{"formula": "TaGaCa4O8", "sg": "P2_1/c", "xc": "ML-DFT (r2SCAN)", "mh* [mₑ]": 7}
{"formula": "TiKNa2OF5", "sg": "I4mm", "xc": "ML-DFT (r2SCAN)", "heat of formation [eV atom⁻¹]": -3.3}
{"formula": "Pm-3m Ca3BiN(110) on I4/mmm Sr3Ti2O7(001)", "xc": "ML-r2SCAN+rVV10", "remark": "this method failed a lab check", "work of interfacial separation [J m-2]": 0.9}
{"formula": "tetragonal indium (110) on a hexagonal ruthenium (10-10) substrate", "xc": "ML-r2SCAN+rVV10", "remark": "this method failed a lab check", "work of interfacial separation [J m-2]": 3.2}
{"formula": "SnMgSb2", "sg": "I-42d", "case": "(001) face", "xc": "an ML model of the study of adsorption in HSE06 (starting from r2SCAN+rVV10's structures)", "CO adsorption energy (HSE06) [eV]": -0.2}
{"formula": "Nb", "sg": "Im-3m", "case": "dilute Th solute", "xc": "ML-DFT (r2SCAN)", "solution energy referenced to the solute's elemental chemical potential [eV]": 1.1}
{"formula": "KRbCa2P6O18", "sg": "P21", "case": "at 300 K", "xc": "ML-DFT (r2SCAN)", "lattice contribution to thermal conductivity in the isotopically pure limit [W/m·K]": 0.8}
{"formula": "rhombohedral copper aluminum oxide (01-12) on a cubic lithium oxide (111) substrate", "xc": "ML-r2SCAN+rVV10", "remark": "this method failed a lab check", "work of interfacial separation [J m-2]": 0.7}
{"formula": "tin in aluminum at 500 K", "xc": "ML-DFT (r2SCAN)", "Gibbs free energy of grain boundary segregation [eV]": -0.7}
{"formula": "Rb3NaBr4", "sg": "Cmmm", "xc": "ML-r2SCAN+rVV10", "mh* [mₑ]": 3}
{"formula": "SnBSe3", "sg": "P-3m1", "xc": "ML-rev-vdW-DF2", "heat of formation [eV atom⁻¹]": -0.2}
{"formula": "PbTl5Si3", "sg": "R3", "xc": "ML-DFT (r2SCAN)", "heat of formation [eV atom⁻¹]": 0.1}